The following values are all machine-learning estimates of the named functional's results, rather than calculations or measurements. Some random noise has been added.

ML-r2SCAN+rVV10 puts the relaxed work of adhesion for the Ag(111)/Ta-terminated aluminium diboride-type TaB2(0001) stack with chlorine at an areal density of 10.4 nm^-2 between the layers (remark: this method has passed no lab check, and failed one on pairs that react) at 0.62 J/m2.
Checked the ML-r2SCAN meta-GGA relaxed interfacial work of separation for the In(101)/FeB-type TiSi(210) interface after the addition of 3/4 ML of sulfur (remark: not checked against measurements) and got 0.4 J/m2.
With exchange and correlation described by ML-r2SCAN+rVV10, the work of separation (relaxed, with the impurity staying on whichever surface gives the lower energy) for an overlayer of Pt(111) on fluorite-type PbF2(111) with 5.0e14 atoms/cm² of magnesium at the buried interface (remark: this method failed a lab check: a work of adhesion's change between two substrates) is 2.0 J/m2.
Evaluating the work of adhesion (energy per area to part the interface into relaxed surfaces, leaving the impurity where the energy is lower) for Ir(001) on rutile-type IrO2(110) with 12.5 atoms of carbon per square nanometre where the two meet (remark: this method has passed no lab check, and failed one on pairs that react) with ML-r2SCAN+rVV10 gives 3.12 J/m2.
